Estimated by a model fitted to DFT

[surrogate r2SCAN+rVV10] film of cubic Au (100) on hexagonal NiSb (10-11): ideal work of separation = 2.59 J/m^2
[surrogate r2SCAN+rVV10] R-3m Ti8C5(01-15) on Cmcm CaSO4(001) (remark: this method failed a lab check: work of separation): ideal work of separation = 0.7 J/m^2